Every entry in this file is a machine-learned estimate of what the listed functional would return, not a calculated or measured result. Some random noise has been added.

What does surrogate HSE06 give for the binding energy (neutral pair relative to its separate neutral parts, positive if bound) of substitutional Ga adjacent to a single Mg atom replacing Si in Si? about 0.7 eV.
Within surrogate HSE06, the binding energy (energy released when two neutral defects form a neutral pair) for the 1NN complex of the V_Si defect with the Ag interstitial in SiGe (F-43m) comes to 3.19 eV.
The surrogate HSE06 capture energy (drop in energy on adding one neutral interstitial to the neutral cluster) for a vacancy whose nearest neighbours include four Bi in Si after capturing a single Pt interstitial is 1.3 eV.
The surrogate HSE06 value of the interstitial trapping energy for one Au atom in an interstitial position trapped by the vacancy-centred Sb2V cluster in germanium (remark: all defects neutral) is about 3.42 eV.
In the case of one Cl atom in an interstitial position trapped by the dopant-decorated vacancy In4V in silicon, the capture energy (drop in energy on adding one neutral interstitial to the neutral cluster) from surrogate HSE06 is about 3.9 eV.
Going by surrogate HSE06, the pair binding energy (neutral charge states, negative if unbound) for the Pt interstitial next to one H atom in place of a host Ge atom in Ge should be 3.0 eV.
What does surrogate HSE06 give for the binding energy of an extra Na atom between lattice sites and one Hf atom in place of a host Ge atom on neighbouring sites in SiGe (F-43m) (remark: all defects neutral)? 1.1 eV.
Within surrogate HSE06, the overall binding energy for the BeSbV cluster in Ge (remark: all defects neutral) comes to 2.4 eV.
[surrogate HSE06] The total binding energy for a vacancy with two As and one B on neighbouring lattice sites in Ge (remark: all defects neutral) is 3.0 eV.
The value we adopt for the surrogate HSE06 pairwise binding energy of a single Cr interstitial with an interstitial F atom as its nearest neighbour in SiGe, ordered as zinc blende (the real alloy is random) (remark: all defects neutral) is 1.08 eV.
Applied to the Br-on-Si substitution paired with Ag occupying one Si site at nearest-neighbour distance in SiGe, ordered as zinc blende (the real alloy is random) (remark: all defects neutral), surrogate HSE06 gives the pairwise binding energy as 1.41 eV.
Checked the surrogate HSE06 pair dissociation energy (energy needed to split the neutral pair into isolated neutral defects) for a single F atom replacing Si immediately neighbouring Ag occupying one Ge site in SiGe (F-43m) and got 2.3 eV.
Using surrogate HSE06, we find that the pair stabilization energy (energy saved by combining two neutral defects into a neutral complex) for Si containing a substitutional Cu atom and Mg on a host lattice site as nearest neighbours is 1.6 eV.
Surrogate HSE06 predicts the defect binding energy (pair and separate parts all uncharged, positive means bound) for the 1NN complex of substitutional Ge on the Si site with W on the Si sublattice in Si to be about -0.27 eV.
In surrogate HSE06, the pair binding energy associated with the nearest-neighbour pair of H at an interstitial site and the Nb_i defect in SiGe (F-43m) (remark: all defects neutral) is 1.08 eV.
Estimated defect-pair binding energy for SiGe containing substitutional Ga on the Ge site and Pt at an interstitial site as nearest neighbours (remark: all defects neutral) (surrogate HSE06): 1.3 eV.
The surrogate HSE06 value of the neutral-pair binding energy (positive when the pair is more stable than its separate neutral parts) for substitutional F on the Ge site adjacent to one P atom in place of a host Si atom in SiGe is about 1.2 eV.
